{"formula": "amorphous Ti0.6Mg0.4O1.6 on Si", "xc": "ML-r²SCAN with hybrid band edges", "remark": "a learned potential made the glass; this method failed a lab check", "electron barrier [eV]": 0.5}